Estimates, from a fitted model

# ML-estimated elastic constant C33 [GPa]; ML-estimated melting temperature [kelvins]
LiP<sub>3</sub> = 54 926
Sr<sub>2</sub>Pt<sub>3</sub>O<sub>8</sub> = 179 1699
Y2CdF8 = 157 1291
Li<sub>0.92</sub>Cu<sub>0.08</sub>C<sub>6</sub> = 91 1600
Ca2FeAs0.1P0.9N4 = 193 1665
Mo2GeO4 = 300 1521
manganese tetrachloride = 23.0 412
Re<sub>0.98</sub>W<sub>0.02</sub> = 672 3401